crystal; space group; method; result
solid solution of sodium in titanium at a temperature of 600 K; -; ML-r2SCAN; ΔG_seg (bulk → GB) -0.27 eV
HfFeRh2; No. 139; ML-r2SCAN; Drude plasma frequency 4.67 eV